Calculated results with some random noise added

## α-quartz SiO2, O_i–O_i complex
approximate DFT-HSE06 results
(0/+) thermodynamic transition level above the valence band edge: 0.89 eV

## monoclinic HfO2 (P2_1/c), Ba_Hf–Li_i complex
approximate DFT-HSE06 results
remark: the host may rearrange around Ba_Hf–Li_i(+1)
(−/+) thermodynamic transition level above the valence band edge: 1.09 eV

## ZrHfO4 (Pc), Sr_Hf–W_Hf complex, ordered alloy
approximate DFT-HSE06 results
remark: the host may rearrange around Sr_Hf–W_Hf(+3); the host may rearrange around Sr_Hf–W_Hf(+2)
(2+/3+) thermodynamic transition level above the valence band edge: 0.46 eV

## 4H-SiC (P63mc), Be on Si's site next to Cl on C's site
approximate DFT-HSE06 results
(−/0) thermodynamic transition level above the valence band edge: 2.72 eV

## α-Al2O3, V_O–H_i complex
approximate DFT-HSE06 results
remark: the atom fills the vacancy
(+/3+) thermodynamic transition level above the valence band edge: 1.52 eV

## 2H-MoS2, V_S
approximate DFT-HSE06 results
(2−/−) thermodynamic transition level above the valence band edge: 1.35 eV

## wurtzite AlN (P63mc), Li on Al's site next to Y on Al's site
approximate DFT-HSE06 results
remark: the host may rearrange around Li_Al–Y_Al(+2); the host may rearrange around Li_Al–Y_Al(+1)
(+/2+) thermodynamic transition level above the valence band edge: 0.02 eV